non-crystalline 63.6B2O3·30.5TeO2·5.9Al2O3 | ML-DFT-r2SCAN (remark: a learned potential made the glass) | static dielectric constant: 5.9
non-crystalline Si0.61P0.39O1.596N0.399 | ML-DFT-r2SCAN (remark: a learned potential made the glass) | static dielectric constant: 4.8